Surrogate-model predictions (not simulated directly)

Cs₂ZnTh₃S₈ (#160) by ML-r2SCAN+rVV10 -> average electron effective mass 0.81 m0
Ca₂Mn(CO₃)F₅ (#14) by ML-r2SCAN+U -> average electron effective mass 19.8 m0
NaNpO₃ (#160) by ML-r2SCAN+U -> average electron effective mass 4.2 m0
CoGaAl2O6 (R3) by ML-r2SCAN meta-GGA -> average electron effective mass 4.4 m0
B₈S (#6) by ML-r2SCAN meta-GGA -> average electron effective mass 0.55 m0
LiTeH·H₂O (#12) by ML-r2SCAN+rVV10 -> average electron effective mass 0.51 m0
Na₂Sn(C₂O₄)₂ (#15) by ML-r2SCAN meta-GGA -> average electron effective mass 5.2 m0
Fr2SeCl6 (Fm-3m) by ML-r2SCAN+U+rVV10 -> average electron effective mass 0.69 m0